Estimates for ideal, clean interfaces

With surrogate r2SCAN+rVV10, we obtain for P4mm BaTiO3(110) on Cmcm BaPdS2(010) a work of separation of 0.89 J/m².

With surrogate r2SCAN+rVV10, we obtain for a film of TmIn<sub>3</sub>(111) on CaIr<sub>2</sub>P<sub>2</sub>(0001) (remark: this method failed a lab check: work of separation) a work of separation of 2.3 J/m².

Calculations on a film of CaPdF<sub>6</sub>(01-12) on ZnAl<sub>2</sub>O<sub>4</sub>(111) with surrogate r2SCAN+rVV10 yield a work of separation of 1.94 J/m².

With surrogate r2SCAN+rVV10, we obtain for a film of Pd<sub>5</sub>B<sub>2</sub>(100) on Ba<sub>3</sub>P<sub>2</sub>O<sub>8</sub>(0001) (remark: this method failed a lab check: work of separation) a work of separation of 1.12 J/m².

With surrogate r2SCAN+rVV10, we obtain for a film of TaAs(103) on PtCoO<sub>2</sub>(01-12) a work of separation of 1.59 J/m².

Calculations on a film of Mo<sub>2</sub>B(101) on Cu<sub>2</sub>WS<sub>4</sub>(001) with surrogate r2SCAN+rVV10 (remark: this method failed a lab check: work of separation) yield a work of separation of 1.84 J/m².

Calculations on P4/nmm LaOF(101) on Fdd2 Ag2O3(110) with surrogate r2SCAN+rVV10 yield a work of separation of 1.67 J/m².

With surrogate r2SCAN+rVV10, we obtain for a film of Co<sub>2</sub>FeAl(100) on MgSe<sub>2</sub>(100) (remark: this method failed a lab check: work of separation) a work of separation of 2.13 J/m².

With surrogate r2SCAN+rVV10, we obtain for a film of Au(110) on Ba<sub>2</sub>In<sub>2</sub>O<sub>5</sub>(100) (remark: this method failed a lab check: work of separation) a work of separation of 1.66 J/m².

With surrogate r2SCAN+rVV10, we obtain for a film of HfRu(110) on DyH<sub>2</sub>(111) a work of separation of 2.35 J/m².

Calculations on a film of Ir<sub>3</sub>Si<sub>4</sub>(100) on TmOI(001) with surrogate r2SCAN+rVV10 (remark: this method failed a lab check: work of separation) yield a work of separation of 0.55 J/m².

With surrogate r2SCAN+rVV10, we obtain for a film of MnPS<sub>3</sub>(001) on Ge<sub>4</sub>As<sub>2</sub>Te<sub>7</sub>(0001) a work of separation of 0.23 J/m².